Calculated results with some random noise added

Si, complex of a Pt substitutional and interstitial C (Pt_Si–Cᵢ) by approximate HSE (remark: Pt_Si–C_i can rearrange into a lower defect; at or just beyond a band edge in HSE06) -> transition level below conduction band (-1/-2) -0.33 eV
o-HfO₂ (No. 29), complex of Hf-site Al and Hf-site Ta (Al_Hf–Ta_Hf) by approximate HSE (remark: some electrons of Al_Hf–Ta_Hf(-3) may be the host's own; some electrons of Al_Hf–Ta_Hf(-4) may be the host's own; Al_Hf–Ta_Hf(-4) may not be converged) -> transition level below conduction band (-3/-4) 1.04 eV